# Output of a DFT surrogate (not first-principles results)

an ML model of the study of adsorption in HSE06 (starting from r2SCAN's structures) run on FeCr2O4 (space group Fd-3m), (111) surface finished: HSE06-calculated oxygen adsorption energy ΔE_O = -0.15 eV
ML-RPBE run on LiNiP (space group P6_3/mmc), (10-12)-oriented surface finished: RPBE adsorption energy of H = -0.14 eV
ML-DFT (r2SCAN) run on La2CoBi4 (space group P-4m2), (001)-oriented surface finished: meta-GGA (r2SCAN) adsorption energy for *F = -2.04 eV
ML-RPBE run on RuPd3Pt4 (space group I4/mmm), (001)-oriented surface finished: RPBE adsorption energy of Cl = -0.61 eV
ML-RPBE run on Ti3RuC4 (space group R-3m), (01-18)-oriented surface finished: RPBE adsorption energy of S = -1.00 eV
ML-DFT (r2SCAN) run on DyInF6 (space group R-3), (01-12)-oriented surface finished: meta-GGA (r2SCAN) adsorption energy for *O = 3.09 eV
ML-RPBE run on Sc4ZnGa (space group C2/m), (10-1)-oriented surface finished: RPBE adsorption energy of C = 0.39 eV
ML-DFT (r2SCAN) run on Pt8H7 (space group P-31m), (0001) surface finished: meta-GGA (r2SCAN) adsorption energy for *H = -0.52 eV